Surrogate-model predictions

When Nb₂O₅(100) (C2/c)/Si₂N₂O(100) (Cmc2₁) is calculated with ML-predicted r²SCAN+rVV10, the ideal work of separation is 3 J m⁻².
When YSb(100) (Fm3̄m)/Rb₂Te(111) (Fm3̄m) is calculated with ML-predicted r²SCAN+rVV10 (remark: this method failed a lab check: work of separation), the ideal work of separation is 0.2 J m⁻².
When Pd₃Te₂(010) (Cmcm)/InGa₃N₄(010) (Cm) [wurtzite (11-20)] is calculated with ML-predicted r²SCAN+rVV10 (remark: this method failed a lab check: work of separation), the ideal work of separation is 1.5 J m⁻².
When Al(111) (Fm3̄m)/NdCd(100) (Pm3̄m) is calculated with ML-predicted r²SCAN+rVV10, the ideal work of separation is 2.2 J m⁻².
We ran ML-predicted r²SCAN+rVV10 on Os(101̄1) (P6₃/mmc)/ZnSiN₂(010) (Pna2₁) (remark: this method failed a lab check: work of separation) and found that its ideal work of separation is 3 J m⁻².
We ran ML-predicted r²SCAN+rVV10 on Pt₂Si(101) (I4/mmm)/La₂O₃(011̄1) (P3̄m1) (remark: this method failed a lab check: work of separation) and found that its ideal work of separation is 1.1 J m⁻².
When W(110) (Im3̄m)/Li₃N(101̄0) (P6/mmm) is calculated with ML-predicted r²SCAN+rVV10 (remark: this method failed a lab check: work of separation), the ideal work of separation is 1.9 J m⁻².
When I4/mmm La2BiO2(101) on Pbcn W2C(111) is calculated with ML-predicted r²SCAN+rVV10, the ideal work of separation is 2.6 J m⁻².
When Zr₃Si(110) (P4₂/n)/ScPt₃(110) (Pm3̄m) is calculated with ML-predicted r²SCAN+rVV10, the ideal work of separation is 5.5 J m⁻².
We ran ML-predicted r²SCAN+rVV10 on PdTe(0001) (P6₃/mmc)/LuNbO₄(010) (C2/c) (remark: this method failed a lab check: work of separation) and found that its ideal work of separation is 0.4 J m⁻².
We ran ML-predicted r²SCAN+rVV10 on MoTe₂(001) (P2₁/m)/TaB₂(101̄1) (P6/mmm) and found that its ideal work of separation is 0.6 J m⁻².
We ran ML-predicted r²SCAN+rVV10 on TiPtSn(110) (F4̄3m)/Ta₃N₅(001) (Cmcm) and found that its ideal work of separation is 2.2 J m⁻².
We ran ML-predicted r²SCAN+rVV10 on Im-3m Cr(100) on I4/mcm Hf2Ge(112) and found that its ideal work of separation is 2.9 J m⁻².